Compound	Space group	System	Theory	Remark	Formation energy ΔEf with the Fermi level at the center of the bandgap [eV]
C2 Ca1	#139	iron substituting for carbon, in the growth limit that most favours this defect	ML-r2SCAN with HSE06 band edges	further charges may be stable	1.70